Neural-network predictions for materials that may not exist (not first-principles results):

[ML-r²SCAN] AlY/a-Al2O3 stack, interfacial oxygen 2 nm⁻² (remark: a learned potential made the glass): work of separation W_sep without relaxation = 2.78 J/m²
[ML-r²SCAN] crystalline W3Ti/a-Al2O3 stack (remark: a learned potential made the glass): work of separation W_sep without relaxation = 3.02 J/m²
[ML-r²SCAN] Pt3Mg on amorphous ZrO2 with 7 O/nm² between them (remark: a learned potential made the glass): work of separation W_sep without relaxation = 3.32 J/m²
[ML-r²SCAN] crystalline Rh3Pt/a-Al2O3 stack, interfacial oxygen 7 nm⁻² (remark: a learned potential made the glass): work of separation W_sep without relaxation = 1.35 J/m²
[ML-r²SCAN] crystalline HfNbC2/a-ZrO2 stack (remark: a learned potential made the glass): work of separation W_sep without relaxation = 2.04 J/m²
[ML-r²SCAN] Al3Ba/a-HfSiO4 stack (remark: a learned potential made the glass): work of separation W_sep without relaxation = 1.53 J/m²
[ML-r²SCAN] crystalline ScTa on amorphous HfO2 with 4.5 O/nm² between them (remark: a learned potential made the glass): work of separation W_sep without relaxation = 3.83 J/m²
[ML-r²SCAN] crystalline MoTiC2/a-ZrO2 stack, interfacial oxygen 7 nm⁻² (remark: a learned potential made the glass): work of separation W_sep without relaxation = 3.18 J/m²
[ML-r²SCAN] crystalline Zr3TiN4 on amorphous Al2O3 with 2 O/nm² between them (remark: a learned potential made the glass): work of separation W_sep without relaxation = 3.33 J/m²
[ML-r²SCAN] crystalline TcV/a-Al2O3 stack, interfacial oxygen 4.5 nm⁻² (remark: a learned potential made the glass): work of separation W_sep without relaxation = 2.09 J/m²
[ML-r²SCAN] RhRu/a-Al2O3 stack (remark: a learned potential made the glass): work of separation W_sep without relaxation = 1.48 J/m²
[ML-r²SCAN] CoPt/a-HfSiO4 stack (remark: a learned potential made the glass): work of separation W_sep without relaxation = 0.94 J/m²